compound & method & remark & static dielectric constant \\
\hline
amorphous Hf51Al20Zr18La11 oxide & ML-r²SCAN & a learned potential made the glass & 18.9 \\
Nb₁₀Sb₁₂Se₇₈ glass (at.%) & ML-r²SCAN & a learned potential made the glass & 15.4 \\
ZrO₂–TiO₂–BaO glass (65 mol% ZrO₂, 32 mol% TiO₂, 3 mol% BaO) & ML-r²SCAN & a learned potential made the glass & 24.7 \\
Sr₂₇Se₂₅S₄₈ glass (at.%) & ML-r²SCAN & a learned potential made the glass & 12.0 \\
Hf₀.₆₇Si₀.₁₈Ba₀.₀₉Zr₀.₀₆O₀.₇₆N₀.₇₆ glass & ML-r²SCAN & a learned potential made the glass & 19.7 \\
Hf₀.₇₄Si₀.₂₆O₁.₀₂N₀.₆₅ glass & ML-r²SCAN & a learned potential made the glass & 18.3 \\
As₃₈Te₁₁S₅₁ glass (at.%) & ML-r²SCAN & a learned potential made the glass & 11.2 \\
SiO₂–P₂O₅–Al₂O₃ glass (88.3 mol% SiO₂, 8.9 mol% P₂O₅, 2.8 mol% Al₂O₃) & ML-r²SCAN & a learned potential made the glass & 3.99 \\
Si₀.₆₁Al₀.₃₉O₁.₂₉N₀.₃₄ glass & ML-r²SCAN & a learned potential made the glass & 6.40 \\
amorphous Ti60Zr40 oxynitride with 49% N & ML-r²SCAN & a learned potential made the glass & 33.7 \\
Al₂O₃–Ta₂O₅–WO₃ glass (68.2 mol% Al₂O₃, 18.7 mol% Ta₂O₅, 13.1 mol% WO₃) & ML-r²SCAN & a learned potential made the glass & 10.4 \\
amorphous Y60Ta20Mg11Si9 oxide & ML-r²SCAN & a learned potential made the glass & 17.4 \\
HfO₂–Lu₂O₃ glass (82.4 mol% HfO₂, 17.6 mol% Lu₂O₃) & ML-r²SCAN & a learned potential made the glass & 17.8 \\
Si₀.₆₆La₀.₃₄O₀.₇₃N₀.₇₃ glass & ML-r²SCAN & a learned potential made the glass & 14.3 \\
Ta₂O₅–HfO₂–Nb₂O₅ glass (34.1 mol% Ta₂O₅, 55.1 mol% HfO₂, 10.9 mol% Nb₂O₅) & ML-r²SCAN & a learned potential made the glass & 18.6 \\
Si₁₄S₈₆ glass (at.%) & ML-r²SCAN & a learned potential made the glass & 4.54 \\
Si₀.₄₈Zr₀.₂₈Ba₀.₂₄O₀.₆₇N₀.₇₃ glass & ML-r²SCAN & a learned potential made the glass & 14.5 \\
ZnO–GeO₂–Ga₂O₃ glass (51.1 mol% ZnO, 37.8 mol% GeO₂, 11.1 mol% Ga₂O₃) & ML-r²SCAN & a learned potential made the glass & 10.8 \\
amorphous H38C32Si13O17 at 2.290 g/cm³ & ML-r²SCAN & a learned potential made the glass & 5.41 \\
Bi₂O₃–Nb₂O₅–Ta₂O₅ glass (40 mol% Bi₂O₃, 38 mol% Nb₂O₅, 22 mol% Ta₂O₅) & ML-r²SCAN & a learned potential made the glass & 25.9 \\
Al₂O₃–ZrO₂–TiO₂ glass (40.8 mol% Al₂O₃, 40.8 mol% ZrO₂, 18.3 mol% TiO₂) & ML-r²SCAN & a learned potential made the glass & 14.9 \\
amorphous S61Hf35Ni4 oxide & ML-r²SCAN & a learned potential made the glass & 7.8 \\
HfO₂-TiO₂ glass (molar ratio 97:3) & ML-r²SCAN & a learned potential made the glass & 19.5 \\
Nb₀.₆₅Si₀.₃₅O₁.₇₈N₀.₃₆ glass & ML-r²SCAN & a learned potential made the glass & 15.3 \\